Note: every value here is a machine-learned estimate of the named method's result; none was calculated or measured. Some random noise has been added.

Note on the complex formed when interstitial Pd joins a complex of one vacancy and one P on adjoining lattice sites in diamond-cubic Ge: interstitial detachment energy (cost of moving the added interstitial far from the cluster, all species neutral) with estimated HSE06 is 3.6 eV.
Modelling a single N interstitial held at the vacancy-centred GeV cluster in Si-I (remark: all defects neutral) with estimated HSE06, one finds that the binding energy of the added interstitial is about 4.31 eV.
If estimated HSE06 is used for Br on Ge's site next to Cu on Ge's site in zinc-blende SiGe (F-43m, an ordered alloy), the resulting Eb (neutral defects, energy released on pairing) is 2.11 eV.
We report the estimated HSE06 trap binding energy (last interstitial only, all species neutral, positive if trapped) for an extra Au atom between lattice sites trapped by the vacancy-dopant cluster Al2V in diamond cubic Si (Fd-3m) as 5.0 eV.
The estimated HSE06 result for the E_b for neutral pair from neutral constituents (isolated defects minus complex) of a silicon monovacancy neighboring sodium incorporated on the silicon sublattice in zinc-blende SiGe (an ordered alloy) is about 2.3 eV.
In estimated HSE06, the binding energy E_b (neutral pair from neutral constituents, positive means attraction) associated with a Nb substitutional paired with vanadium at an interstitial site in Ge is 2.16 eV.
Within estimated HSE06, the total neutral-cluster binding energy for the vacancy-centred Te2In2V cluster in diamond cubic silicon comes to 8.3 eV.
For the defect in diamond-cubic Ge (Fd-3m) made by adding the B_i defect to the In3V cluster, the interstitial trapping energy (energy before capture minus energy after, neutral charge states throughout) expected from estimated HSE06 is 3.5 eV.
This section concerns interstitial Mo bound to a monovacancy with one Te substituted in its first shell in diamond-cubic germanium, whose trap binding energy (last interstitial only, all species neutral, positive if trapped) in estimated HSE06 is 2.41 eV.
As for the vacancy-dopant cluster Se3V in diamond-cubic Ge (Fd-3m) after capturing interstitial Zr (remark: all defects neutral), the binding energy of the added interstitial with estimated HSE06 comes out at 2.2 eV.
With exchange and correlation described by estimated HSE06, the complex binding energy (positive = bound) for neutral pair from neutral constituents for a pair made of Ru on the Ge site and Se on the Ge site in zinc-blende Si₀.₅Ge₀.₅ (long-range-ordered alloy) is 1.5 eV.
Note that the estimated HSE06 pair binding energy for neutral defects (> 0 is attractive) for substitutional Mo adjacent to substitutional Re in Ge is about 1.4 eV.
In estimated HSE06, the capture energy (drop in energy on adding one neutral interstitial to the neutral cluster) associated with the As2V complex in diamond-cubic Ge (Fd-3m) after capturing an extra Ta atom between lattice sites is about 2.65 eV.
As for O on Si's site next to interstitial Nb in zinc-blende SiGe (F-43m, an ordered alloy), the E_b (neutral defects, energy cost of separating the pair) with estimated HSE06 comes out at 2.43 eV.
Applied to the CV complex in elemental silicon-I with an interstitial Sc atom attached, estimated HSE06 gives the trapping energy (energy released when the neutral cluster binds one more neutral interstitial) as about 4.94 eV.
Note that the estimated HSE06 binding energy of the complex (positive means attraction) for neutral defects for the (Ru_Ge + Li_i) complex in germanium is 1.22 eV.
